We used a machine-learned model to estimate what the named method would give for every value below; these are not calculations or measurements. Some random noise has been added.

The value we adopt for the surrogate HSE06 defect-pair binding energy of the nearest-neighbour configuration of Cd substituting for Si and the Cd-on-Ge substitution in SiGe, ordered as zinc blende (the real alloy is random) (remark: all defects neutral) is 1.3 eV.
Surrogate HSE06 puts the attachment energy (one extra neutral interstitial joining a neutral cluster, positive if bound) for an interstitial Hf atom held at a monovacancy with one Sb substituted in its first shell in germanium at about 3.24 eV.
The entry for a complex of one vacancy and one N and three Zn on adjoining lattice sites in Ge records the surrogate HSE06 total binding energy (fully separated minus clustered, neutral charge states throughout) as 4.4 eV.
The pair binding energy (neutral charge states, negative if unbound) for Se at a site normally held by Ge and Fe on the Si sublattice on neighbouring sites in SiGe, ordered as zinc blende (the real alloy is random), according to surrogate HSE06, is 1.77 eV.
[surrogate HSE06] The interstitial trapping energy for the complex formed when an extra Ta atom between lattice sites joins a vacant site bordered by two C in substitutional positions in Si (remark: all defects neutral) is about 4.8 eV.
Turning to substitutional vanadium on the Ge site with Sr occupying one Si site as its nearest neighbour in SiGe, the surrogate HSE06 binding energy (neutral pair relative to its separate neutral parts, positive if bound) amounts to 3.0 eV.
The entry for substitutional Cd in the first coordination shell of the Ag_i defect in Si records the surrogate HSE06 defect binding energy (pair and separate parts all uncharged, positive means bound) as about 1.53 eV.
Applied to the 1NN complex of an interstitial Fe atom with one Cu atom in place of a host Ge atom in SiGe (F-43m) (remark: all defects neutral), surrogate HSE06 gives the pair binding energy as about 2.1 eV.
For reference, the surrogate HSE06 trap binding energy (last interstitial only, all species neutral, positive if trapped) for one Ni atom in an interstitial position trapped by a monovacancy with one Be substituted in its first shell in germanium is 3.0 eV.
Checked the surrogate HSE06 cumulative binding energy for a vacancy decorated with three Sn and one Be on adjacent substitutional sites in silicon (remark: all defects neutral) and got 4.3 eV.
In the surrogate HSE06 description of Bi at a site normally held by Si directly beside the Y_Ge substitutional defect in SiGe, ordered as zinc blende (the real alloy is random), the pair stabilization energy (energy saved by combining two neutral defects into a neutral complex) is 2.59 eV.
The table lists the surrogate HSE06 full dissociation energy (cost of separating the cluster into a vacancy and individual dopants, all neutral) for a dopant-vacancy complex of composition B2Bi2V in germanium as about 4.13 eV.
The surrogate HSE06 prediction for the neutral-state binding energy of a pair of adjacent defects in silicon comprising the Cr_i defect and a substitutional In atom is 1.3 eV.
Going by surrogate HSE06, the defect-defect binding energy for Ag occupying one Si site immediately neighbouring P occupying one Ge site in SiGe (F-43m) (remark: all defects neutral) should be 1.25 eV.
